Predictions of a model fitted to DFT for real and hypothetical materials (not simulated directly).

Q: What does ML-HSE06 with spin-orbit coupling where it matters, averaged at 300 K, over all directions give for KLiZrSe3 (P21/m)?
A: The ⟨mh*⟩ (HSE06) is 0.78 m_e.

Q: What does ML-DFT-r2SCAN give for Y2ScAg3S6 (P4/mmm)?
A: The hole mass is 0.51 m_e.

Q: What does ML-DFT-r2SCAN give for CdAg2SO6 (C2/m)?
A: The hole mass is 2.67 m_e.

Task: estimate the ML-r²SCAN+rVV10 result for CsBiGeSe4 (P21/c).
Answer: hole mass 1.60 m_e

Q: What does ML-r²SCAN+rVV10 give for K2Cu3Se2Br (R-3m)?
A: The hole mass is 1.11 m_e.

Task: estimate the ML-r²SCAN+rVV10 result for C8H12Cl4N4Te2Zn (P-1).
Answer: hole mass 4.6 m_e

Q: What does ML-DFT-r2SCAN give for SrCa2MoN4 (Pbca)?
A: The hole mass is 7.2 m_e.

Q: What does ML-DFT-r2SCAN give for CuMg2InSe4 (I-42m)?
A: The hole mass is 1.67 m_e.

Q: What does ML-r²SCAN+rVV10 give for LaBr2Cl (C2/m)?
A: The hole mass is 1.98 m_e.

Q: What does ML-r²SCAN+U give for Fe4Bi4TeO9F7 (P2/c)?
A: The hole mass is 12.6 m_e.

Q: What does ML-DFT-r2SCAN give for Ca3Sn2O7 (I222)?
A: The hole mass is 4.7 m_e.

Task: estimate the ML-r²SCAN+rVV10 result for YHgGeI (R-3m).
Answer: hole mass 0.93 m_e